ClFGaO₃P (space group P3, #143) / ML-r2SCAN+rVV10 / hole mass: 11.2 m_e
IrO₉RuSr₃Zn (space group P3̄m1, #164) / ML-DFT (r2SCAN) / hole mass: 4.1 m_e